These calculated values have been blurred a little, so none is exact.

The approximate r2SCAN+rVV10 with HSE06 band edges value of the valence band discontinuity ΔE_v (positive if higher in the bottom layer) for WTe₂/W₀.₇₅Mo₀.₂₅Te₂ bilayer (remark: this method failed a lab check: barrier for holes) is 0.28 eV.
The impurity segregation energy from the bulk that approximate r2SCAN (Ansatz, on VASP's structure, k points: 4) assigns to Al for Si in plane 3 (site 1, with 2 Ge and 2 Si as neighbours) at a contact of amorphous Ti0.50(Si,Ge)0.50 on Si0.5Ge0.5, sample 3 is about -0.60 eV.
Next is P4mm BaTiO3(100) on I-42d MgGeP2(001), where approximate r2SCAN+rVV10 with HSE06 band edges puts the conduction band discontinuity ΔE_c (positive if higher in the film) at about -1.79 eV.
Question: For the largely disordered La/amorphous ZrO₂ interface, with 7 interfacial O atoms per nm² (remark: a learned potential made the glass), what is the unrelaxed work of separation in approximate r²SCAN? Answer: about 4.25 J/m².
The approximate r2SCAN+rVV10 with HSE06 band edges prediction for the conduction band discontinuity ΔE_c (positive if higher in the film) of a film of P4₁2₁2 TeO₂(110) on P3̄m1 SrMg₂As₂(0001) is about 0.4 eV.
The short answer is that the approximate HSE06 (+1/−1) CTL above the VBM for the complex formed by a fluorine dopant on an oxygen site and a silicon dopant on a zirconium site in monoclinic ZrO₂ is 4.69 eV.
